Q: What does ML-r2SCAN with hybrid band edges give for the InAs/a-Tb0.8Mg0.2O1.4 interface (remark: a learned potential made the glass; this method failed a lab check; 4f levels left out)?
A: The conduction-band offset ΔEc (insulator minus the semiconductor) is 3.05 eV.

Q: What does ML-HSE06 + SOC give for the Al0.1875Ga0.8125As0.75P0.25–Al0.8125Ga0.1875P heterointerface grown on InP(110) (remark: this method failed a lab check)?
A: The conduction band offset Ec(second layer) − Ec(first layer) is 0.08 eV.

Task: estimate the ML-DFT-PBEsol result for the tetragonal Ag3Zn(101) surface (#139).
Answer: surface energy σ 1.18 J/m^2

Task: estimate the ML-r2SCAN, quasi-harmonic to first order result for LiRu7N (Amm2).
Answer: r2SCAN-calculated average linear thermal expansivity at T = 300 K 7.7 ppm/K